A fitted model's guesses for known or invented materials:

Task: estimate the ML-DFT-r2SCAN result for the (11-20) surface of Sr3Cd3Ga2Pd11 [P-31m].
Answer: surface energy 1.09 J m-2

Task: estimate the ML-r2SCAN with HSE06 band edges result for As on the Te site in Al3NiAs2Te2 [P-4m2] (remark: further charges may be stable).
Answer: transition level ε(0/1-) measured from the VBM 0.37 eV

Task: estimate the ML-DFT-r2SCAN result for a-Si-La-Zr-O (cation ratio Si:La:Zr = 50:34:16) (remark: a learned potential made the glass).
Answer: DC dielectric constant 13.1

Q: What does ML-DFT-PBEsol give for the (01-15) surface of AgPt3Ca2 [R-3m]?
A: The work function Φ is 3.71 eV.

Q: What does ML-DFT-r2SCAN give for MnTbSr2S5 [Cmc2_1]?
A: The bulk modulus is 47.0 GPa.

Task: estimate the ML-r2SCAN with HSE06 band edges result for HfN on SiGe(001) (remark: this method failed a lab check).
Answer: electron Schottky barrier 0.78 eV

Task: estimate the ML model of a dielectric-dependent hybrid+SOC result for the interface of β-(Al0.375Ga0.625)2O3 with β-Al0.75In0.25GaO3, (010) orientation, at the in-plane lattice constant of β-Ga2O3 (remark: this method failed a lab check).
Answer: CBO (β-Al0.75In0.25GaO3 relative to β-Al0.75Ga1.25O3) -0.26 eV

Q: What does ML-DFT-HSE06 give for Al2InLa3O9 [P-3m1]?
A: The electronic dielectric constant is 4.22.